- Al<sub>2</sub>AsGe<sub>3</sub>Tc<sub>3</sub> (P2<sub>1</sub>): ML-DFT-HSE06 ε<sub>inf</sub> 20.0
- InS<sub>8</sub>Ti<sub>5</sub> (P6<sub>3</sub>mc): ML-DFT-r2SCAN predicted band gap E<sub>g</sub> 0.00 eV